Surrogate-model predictions

formula & functional & remark & result \\
\hline
Cu$_{2}$GeTe$_{3}$ (121) grown on Cu$_{3}$Sn (100) & ML-r2SCAN+rVV10 & - & work of interfacial separation 1.19 J/m^2 \\
TaNi$_{2}$ (001) grown on BaMg$_{2}$Bi$_{2}$ (0001) & ML-r2SCAN+rVV10 & this method failed a lab check: work of separation & work of interfacial separation 2.03 J/m^2 \\
Na (110)/TaN-terminated Ta$_{2}$N (11$\bar{2}$1) & ML-r2SCAN+rVV10 & this method has passed no lab check, and failed one on pairs that react & work of separation (WoS) 1.2 J/m^2 \\
ScAl$_{3}$ (100) grown on MoSi$_{2}$ (001) & ML-r2SCAN+rVV10 & - & work of interfacial separation 2.63 J/m^2 \\